These notes report only estimates from a machine-learned model of what the named methods would give, not calculations or measurements. Some random noise has been added.

The short answer is that the ML-estimated DFT-HSE06 binding energy (positive if bound) for neutral pair from neutral constituents for the Mo–F complex (Mo$_{\mathrm{Al}}$–F$_{\mathrm{i}}$) in zinc blende aluminum arsenide (F-43m) is 1.66 eV.
Note that the ML-estimated DFT-HSE06 stepwise interstitial binding energy for a vacancy with one Si on neighbouring lattice sites in α-Ge after capturing manganese at an interstitial site (remark: all defects neutral) is 4.3 eV.
For the pairing energy for neutral pair from neutral constituents (positive if bound) for N on S's site next to interstitial C in 2H-WS2 (P63/mmc), the ML-estimated DFT-HSE06 value is about 1.6 eV.
Modelling a vacancy whose nearest neighbours include two In and one Zn in α-germanium (remark: all defects neutral) with ML-estimated DFT-HSE06, one finds that the overall binding energy is about 3.06 eV.
Within the ML-estimated DFT-HSE06 approximation, the binding energy (positive if they attract) (between neutral defects) for the complex formed by lanthanum on the indium site and tellurium on the oxygen site (La_In–Te_O) in bixbyite indium(III) oxide (Ia-3) takes the value 0.2 eV.
Our ML-estimated DFT-HSE06 estimate of the stepwise interstitial binding energy for an interstitial silver atom held at a dopant-vacancy complex of composition In4V in diamond-cubic Ge (remark: all defects neutral) is 1.30 eV.
